Estimates, from a fitted model

ML-estimated electron affinity χ [eV]
Be2Te5Sn3: 4.0
Si0.99Ge0.01: 4.1
tribarium diphosphide (Ba3P2): 1.9
Pr0.05S3Y1.95: 3.8
Bi2SeS6 (space group Ccce): 4.1
TaI5: 4.5
SnAs0.01S0.99: 3.9
Na0.3Cs0.7H (space group Fm-3m, No. 225): 0.69
thulium sesquitelluride (Tm2Te3): 4.1
GeO: 3.7
Zn3SnSe4: 4.1
CCl3GeH5N2: 3.2
plumbic iodide (PbI4): 4.2
TbPS (space group Pnma, No. 62): 4.7
K0.2Rb0.8Br: 0.76
Al1.2Sn0.8N2: 3.4
CH6NHf0.3Ti0.7I3: 4.1
silver monohydride (AgH): 3.4
Cs2Ge4S9: 2.8
BaH5SnN2Cl3: 2.3
Zn1.32Sn0.68N2: 4.3
CaMnS2: 2.7
AgZnAs: 4.0